Surrogate-model predictions for materials that may not exist.

ML-r²SCAN predicts that orthorhombic AuCo4Ga11Al4Sr3 [Amm2, #38] has a hydrostatic bulk modulus of 82 GPa.

ML-r²SCAN gives tetragonal ZnPdIrTi [I-4m2, #119] a hydrostatic bulk modulus of 207 GPa.

ML-r²SCAN gives BaAgIn2Ge [I4mm] a hydrostatic bulk modulus of 50 GPa.

ML-r2SCAN+rVV10 predicts that monoclinic TaFe2Se6 [C2/m, #12] has a hydrostatic bulk modulus of 28 GPa.

ML-r2SCAN+U predicts that triclinic CaFe2As4O14 [P1, #1] has a hydrostatic bulk modulus of 65 GPa.

ML-r²SCAN gives monoclinic Pt4Mg3Si2 [C2/m, #12] a hydrostatic bulk modulus of 126 GPa.

ML-r²SCAN gives orthorhombic Rh6NbIn5 [Cmmm, #65] a hydrostatic bulk modulus of 173 GPa.

ML-r²SCAN predicts that orthorhombic Mo6SnSc9Zr3S10 [Pnnm, #58] has a hydrostatic bulk modulus of 124 GPa.

ML-r²SCAN gives Ge4AuZn3 [Pmmm] a hydrostatic bulk modulus of 80 GPa.

ML-r²SCAN predicts that cubic CuAu2Ge [Fm-3m, #225] has a hydrostatic bulk modulus of 127 GPa.

ML-r²SCAN gives rhombohedral AgPt8Sr3 [R32, #155] a hydrostatic bulk modulus of 139 GPa.

ML-r²SCAN predicts that hexagonal OsYSi [P-62m, #189] has a hydrostatic bulk modulus of 162 GPa.